Estimated by a model fitted to DFT

| Crystal | Theory | Remark | W_sep [J m⁻²] |
|---|---|---|---|
| Pa3̄ CuS₂ (110)/P6̄m2 WC (101̄0) interface | estimated r²SCAN+rVV10 | - | 1.75 |
| Pm3̄m SrMg (111)/R3̄m B (101̄1) interface | estimated r²SCAN+rVV10 | this method failed a lab check: work of separation | 2.82 |
| C2/m TaSb₂ (001)/P4/mmm TiAl (101) interface | estimated r²SCAN+rVV10 | - | 3.26 |
| Cmce CoGe2(110) on R-3m LaCuO2(01-12) | estimated r²SCAN+rVV10 | this method failed a lab check: work of separation | 1.42 |
| P3̄m1 Sc₂C (101̄0)/Fm3̄m TiN (100) interface | estimated r²SCAN+rVV10 | - | 1.46 |
| I4/mcm Nb₅Ge₃ (110)/P6₃mc CdBr₂ (0001) interface | estimated r²SCAN+rVV10 | this method failed a lab check: work of separation | 0.66 |
| Hf(0001) on MgB2(10−11) (aluminium diboride structure) | estimated r²SCAN+rVV10 | this method has passed no lab check, and failed one on pairs that react | 4.09 |
| P3̄m1 Ge₂Sb₂Te₅ (0001)/P6₃/mmc Li₃P (0001) interface | estimated r²SCAN+rVV10 | - | 0.52 |